These calculated values have been blurred a little, so none is exact.

The entry for B in place of Ge or Si at the interface of Si0.75Ge0.25 on Si(110) (1.19×10¹⁴ per cm²) (remark: the alloy is an ordered stand-in) records the approximate r²SCAN relative energy when substituting for Si in the 5th Si atomic layer (main interface site = 0) as about 0.1 eV.
For substitutional Sc on the Al or Ga site at the AlAs/GaAs(001) heterointerface (2D concentration of 1.56×10¹⁴ atoms per cm²), approximate r²SCAN gives the energy change on moving the impurity from the main interface site to the Al site in the first atomic layer of AlAs as 0.0 eV.
Q: What is the approximate HSE06 interstitial site energy in the bulk-like region of GaAs, referenced to the main interfacial site for an interstitial chlorine atom at the interface of In$_{0.25}$Ga$_{0.75}$As grown on (001)-oriented GaAs (2D concentration of 1.56×10¹⁴ atoms per cm²)? A: about 0.4 eV.
Result for interstitial copper at the interface of Si$_{0.5}$Ge$_{0.5}$ grown on (111)-oriented silicon (2D concentration of 1.95×10¹⁴ atoms per cm²) (remark: another sort of site lies lower; the alloy is an ordered stand-in), approximate r²SCAN level, ΔE (main interface site → interstitial site in Si interior): about 0.0 eV.
This section concerns substitutional B on the Ga or In site at the In$_{0.5}$Ga$_{0.5}$P/GaAs(001) heterointerface (2D concentration of 1.56×10¹⁴ atoms per cm²), whose energy change on moving the impurity from the main interface site to the Ga site in the first atomic layer of In$_{0.5}$Ga$_{0.5}$P in approximate HSE06 is 0.0 eV.
The energy difference ΔE (Si site in the 2nd Si$_{0.5}$Ge$_{0.5}$ atomic plane minus main interfacial site) that approximate HSE06 assigns to substitutional In on Ge or Si sites at the Si$_{0.5}$Ge$_{0.5}$/Si(001) interface (2D concentration of 1.69×10¹⁴ atoms per cm²) (remark: the alloy is an ordered stand-in) is 0.02 eV.
With the approximate HSE06 functional, the energy difference ΔE (Ge site in the 2nd Si$_{0.25}$Ge$_{0.75}$ atomic plane minus main interfacial site) for sulfur replacing germanium or silicon at the interface between the Ge layer and the Si$_{0.25}$Ge$_{0.75}$(001) substrate (2D concentration of 1.59×10¹⁴ atoms per cm²) (remark: the alloy is an ordered stand-in) works out to about -0.03 eV.
The approximate HSE06 number for the E(Ge site, 1st atomic layer of Ge) − E(main interface site) of Sn in place of Ge or Si at the interface of Ge on Si0.25Ge0.75(001) (1.59×10¹⁴ per cm²) (remark: the alloy is an ordered stand-in) is 0.0 eV.
